Estimates for ideal, clean interfaces

Formula	Method	Remark	Work of separation [J/m²]
P63/mmc Ti2AlN(0001) on an I4/mmm ZrH2(101) substrate	estimated r2SCAN+rVV10	-	3.29
Pm-3m RbGeI3(100) on an I4/mmm CaO2(001) substrate	estimated r2SCAN+rVV10	-	0.23
P63/mmc CuScO2(10-10) on an Imma Ca3GeO(110) substrate	estimated r2SCAN+rVV10	-	1.36
Pnma TiSi(210) on P63/mmc Tc(0001)	estimated r2SCAN+rVV10	-	4.25
I4/mcm Hf2Si(101) on P63/mmc Mo2GaC(0001)	estimated r2SCAN+rVV10	-	4.61
F-43m GaSb(111)B on a R-3m Ca2AsI(0001) substrate	estimated r2SCAN+rVV10	-	0.27
R-3m PdCoO2(0001) on Pm-3m TmIn3(111)	estimated r2SCAN+rVV10	-	4.03
Fm-3m NbC(100) on a Fm-3m Ir(111) substrate	estimated r2SCAN+rVV10	-	3.83
P63/mcm Zr5Ge3(10-10) on a P63/mmc Zr(0001) substrate	estimated r2SCAN+rVV10	-	3.58
Pm-3m ZrRh3(111) on a R-3 ZnSnF6(11-20) substrate	estimated r2SCAN+rVV10	this method failed a lab check: work of separation	1.4
I4/mcm Ta2Si(211) on a R-3m PdCoO2(0001) substrate	estimated r2SCAN+rVV10	-	5.67
CuAu(101) bonded to Y-terminated aluminium diboride-type YB2(11−21)	estimated r2SCAN+rVV10	this method has passed no lab check, and failed one on pairs that react	2.51
AgMg(110) bonded to Al-terminated 211 MAX-type Ti2AlC(0001)	estimated r2SCAN+rVV10	this method has passed no lab check, and failed one on pairs that react	2.15
Fd-3m Mg2GeO4(110) on a Pnma SrZrO3(001) substrate	estimated r2SCAN+rVV10	-	3.1
Fm-3m Rh(100) on an I4/mcm Cr5B3(001) substrate	estimated r2SCAN+rVV10	-	6.49
Ccce AuSn4(110) on a P63/mmc TiSe(10-10) substrate	estimated r2SCAN+rVV10	-	1.08
Im-3m W(110) on a Pm-3m TmTl(111) substrate	estimated r2SCAN+rVV10	-	2.97
I41md NbP(001) on I4/mmm WSi2(110)	estimated r2SCAN+rVV10	-	4.85
Pm-3n V3Sb(110) on I41/a CaWO4(112)	estimated r2SCAN+rVV10	this method failed a lab check: work of separation	2.25
Pm-3m ZrRu(100) on a P21/m ZrTe3(001) substrate	estimated r2SCAN+rVV10	-	2.68
P63/mcm Ti5Si3(0001) on a Pm-3n Nb3Te(111) substrate	estimated r2SCAN+rVV10	-	4.25
P4/mmm MnPt(101) on a Pm-3m ScRh3(111) substrate	estimated r2SCAN+rVV10	-	4.29
Pt3Sn(111) bonded to Si-terminated FeSi-type CoSi(111)	estimated r2SCAN+rVV10	this method has passed no lab check, and failed one on pairs that react	3.26
Im-3m Ta(100) on a R-3m KNdTe2(0001) substrate	estimated r2SCAN+rVV10	this method failed a lab check: work of separation	0.37